Values estimated by a neural network for real and hypothetical materials (not first-principles results).

Dy3Lu2Fe3O12 [P1, No. 1]
functional: ML-r2SCAN meta-GGA
shear modulus: 80 GPa